Estimates, from a fitted model

For each compound: ML-estimated fundamental band gap [electron volts]; ML-estimated heat of formation [eV/at.]; ML-estimated room-temperature thermal conductivity [W/(m K)]; ML-estimated bulk modulus [GPa]; ML-estimated Debye temperature [kelvins]
LiHgGeAuSe4 = 1.07, -0.43, 0.58, 42.2, 174
K0.75Cs0.5Bi7.25Pb3.5Se15 = 0.46, -0.44, 0.61, 38.7, 163
SrMg5Sb4 = 0.97, -0.67, 2.61, 37.9, 266
Rb3Nb2Ge0.8Si0.2Se11 = 1.47, -0.9, 0.62, 18.9, 163
BiSCl0.81I0.19 = 1.77, -0.64, 0.78, 29.3, 158
MoS1.03Se0.97 (P63/mmc) = 1.66, -0.9, 35.4, 52, 283
K2TiTeO6 = 2.87, -2.2, 5.00, 134, 569
monoclinic AgCaBe2B2O6F (No. 9) = 4.78, -2.7, 2.17, 98, 498
SiSe1.85O0.15 = 2.56, -0.72, 2.13, 15.8, 175
TlTaSe3 (Pnma) = 0.46, -0.72, 0.64, 32.8, 152
Sn0.5Ca0.5S = 1.58, -1.5, 1.65, 48.7, 283
K2Hg(SiSe3)2 = 2.34, -0.8, 0.58, 20.7, 163
rubidium tantalum oxide (RbTa3O8) = 4.01, -3.0, 2.54, 102, 333
Ba6Li2Mn3CN8 = 1.05, -0.8, 1.53, 55, 259
Cd3(OBr)2 = 3.02, -1.2, 1.82, 56, 198
intermetallic FeGa2.8Al0.2 = 0.40, -0.21, 5.1, 100, 400
PSI = 2.31, -0.18, 2.05, 13.2, 153
potassium rubidium lithium selenide (K0.9Rb0.1LiSe) = 3.25, -1.4, 1.75, 25.4, 262
cesium rubidium vanadium chloride (CsRb2VCl6) = 2.50, -2.0, 0.72, 15.6, 157
VNi2BO6 = 2.31, -2.0, 4.67, 139, 568
NaI3O3 = 2.27, -0.74, 0.88, 19.6, 156
Ba0.906Ni0.906H2.618F = 3.11, -1.3, 5.1, 43.9, 318
NaSb2Ru = 0.44, -0.32, 5.9, 52, 230
copper indium aluminum sulfide (CuIn0.49Al0.51S2) = 2.28, -0.8, 2.80, 81, 317
Cs2.9Tl0.1SbSe3 = 2.15, -1.1, 0.433, 13.3, 118
KAlGeO4 = 6.03, -2.6, 3.06, 53, 408
MgSrGeS4 = 3.30, -1.4, 1.43, 41.6, 300
monoclinic Ag2Al2GeSe6 (No. 9) = 2.20, -0.63, 0.489, 39.7, 209
gadolinium copper fluoride (GdCu2F7) = 4.08, -2.8, 1.70, 57, 315
NBr = 3.26, 0.23, 2.03, 7.5, 117
strontium hafnium tin sulfide (Sr4Hf2SnS10) = 2.11, -1.9, 0.93, 60, 283
Ca0.98Tm0.02CsBr1.06Cl1.94 = 7.29, -2.5, 0.90, 21.9, 187